Estimates from a network trained on simulations for real and hypothetical materials (not calculations):

1. tetragonal Rh4Ga11ZnZr3La (space group I-4m2, tetragonal): ML-DFT (r2SCAN) bulk modulus 127 GPa
2. non-crystalline Ge37S3Sb34Se26: ML-DFT (r2SCAN) (remark: a learned potential made the glass) static dielectric constant 29.0
3. interface of barium titanate with K0.5Ag0.5SbO3 on a (001) CaZr0.5Ge0.5O3 substrate: an ML model of a dielectric-dependent hybrid + spin-orbit coupling (remark: this method failed a lab check) Ec(K0.5Ag0.5SbO3) - Ec(BaTiO3) -1.78 eV
4. trigonal PtSeO (space group P3m1, trigonal): ML-r²SCAN and r²SCAN+rVV10 static relative permittivity 18.0